ML estimates.

When NbPd9V2 (space group P4/mmm) is calculated with ML-r²SCAN, the universal anisotropy index is 0.5.
When Ti2Mn2CoPdZn2 (space group P-4m2) is calculated with ML-r²SCAN, the universal anisotropy index is 2.5.